Machine-learning estimates for known or invented materials (not calculations)

With ML-r²SCAN+rVV10, we obtain for BaIn<sub>2</sub>I<sub>2</sub> (P6<sub>3</sub>/mmc, #194) a F<sub>vib</sub> including zero-point energy at 200 K of -37.9 meV per atom.
With ML-r2SCAN, we obtain for In2(CO3)3 (R32) a C11 of 148 GPa.
Calculations on Y<sub>3</sub>PtAl<sub>5</sub> (P-62m, #189) with ML-r2SCAN yield an absorptive part of the interband relative permittivity at 0.75 eV of 25.3.
Calculations on LaY<sub>14</sub>Mg<sub>7</sub>Ni<sub>28</sub>Pt<sub>26</sub> (Pmmm, #47) with ML-r2SCAN yield a Young modulus of 180 GPa.
Calculations on R-3m NaLuS2(0001) on P-4m2 InGaP2(112) [zincblende (110)] with ML-r²SCAN+rVV10 with HSE06 band edges yield a conduction band step from InGaP<sub>2</sub> to NaLuS<sub>2</sub> of 2.28 eV.
Calculations on Tl<sub>2</sub>CdFe<sub>4</sub>Hg<sub>4</sub>Cl<sub>24</sub> (Pnn2, #34) with ML-r²SCAN+U+rVV10 shifted to the HSE06 gap yield a refractive-index anisotropy at 589 nm of 0.037.
With ML-r2SCAN, we obtain for tP4-B<sub>2</sub>CO a C13 of 121 GPa.
With ML-r²SCAN+U, we obtain for Li<sub>6</sub>Fe<sub>2</sub>(CO<sub>3</sub>)<sub>4</sub>(SO<sub>4</sub>) (Fddd, #70) a bulk modulus of 75 GPa.